Estimated by a model fitted to DFT

Compound, Space group, System, Method, Remark, Result
bixbyite In2O3, Ia-3, C on In's site next to Se on O's site, ML-HSE06, -, binding energy of the complex formed via C_In(+1) + Se_O(+2) → C_In–Se_O(+3) 1.45 eV
diamond cubic Si, Fd-3m, Sn substituting for Si adjacent to substitutional Mg on the Si site, ML-predicted HSE06, shallow levels aren't counted, ε(-1/-2) above the valence band maximum 0.93 eV